Estimates for ideal, clean interfaces

[ML-predicted r2SCAN+rVV10] film of NiS(11-20) on VB2(10-12): work of interfacial separation = 3.1 J m⁻²
[ML-predicted r2SCAN+rVV10] film of AlInAs2(001) [zincblende (100)] on MgSiAs2(001): work of interfacial separation = 1.3 J m⁻²
[ML-predicted r2SCAN+rVV10] film of TiSi2(021) (Cmcm) on Hf3Te2(001): work of interfacial separation = 0.5 J m⁻²
[ML-predicted r2SCAN+rVV10] film of Bi(01-12) on trigonal La2O3(0001) (remark: this method failed a lab check: work of separation): work of interfacial separation = 0.4 J m⁻²
[ML-predicted r2SCAN+rVV10] film of TaNi2(001) on Mg(0001): work of interfacial separation = 3.1 J m⁻²
[ML-predicted r2SCAN+rVV10] P63/mmc Ta4AlC3(0001) on I-42d AgAlS2(103) (remark: this method failed a lab check: work of separation): work of interfacial separation = 2.5 J m⁻²
[ML-predicted r2SCAN+rVV10] film of Ni3Si(110) on Si(110) (remark: this method failed a lab check: work of separation): work of interfacial separation = 4.4 J m⁻²
[ML-predicted r2SCAN+rVV10] film of Nb6C5(021) on LaSe(100): work of interfacial separation = 1.6 J m⁻²
[ML-predicted r2SCAN+rVV10] film of Zr9S2(001) on Mo3Ga(100): work of interfacial separation = 4.6 J m⁻²
[ML-predicted r2SCAN+rVV10] film of Hf3AlN(021) on TiN(100): work of interfacial separation = 2.8 J m⁻²
[ML-predicted r2SCAN+rVV10] film of ZrRu(100) on MgI2(0001) (remark: this method failed a lab check: work of separation): work of interfacial separation = 0.9 J m⁻²
[ML-predicted r2SCAN+rVV10] P63/mmc Zr2InN(0001) on I4/mmm In(101): work of interfacial separation = 3.2 J m⁻²
[ML-predicted r2SCAN+rVV10] film of Ni3Si(110) on BaMg2As2(0001) (remark: this method failed a lab check: work of separation): work of interfacial separation = 2.3 J m⁻²
[ML-predicted r2SCAN+rVV10] film of V3Sn(110) on HfH2(101): work of interfacial separation = 3.4 J m⁻²
[ML-predicted r2SCAN+rVV10] C2/m Hf2Te(001) on I4/mmm TiAl3(112): work of interfacial separation = 1.6 J m⁻²
[ML-predicted r2SCAN+rVV10] Pm-3m VRh3(110) on Fm-3m Ir2P(110): work of interfacial separation = 4.9 J m⁻²